{"formula": "AgAlTe2(101)/tetragonal BaTiO3(110) heterostructure", "xc": "ML-r²SCAN+rVV10 with HSE06 band edges", "valence offset (film less substrate) [eV]": 2.78}
{"formula": "orthorhombic CsPbBr3(010)/BaAgSb(0001) heterostructure, coincidence cell 2", "xc": "ML-r²SCAN+rVV10 with HSE06 band edges", "valence offset (film less substrate) [eV]": -2.07}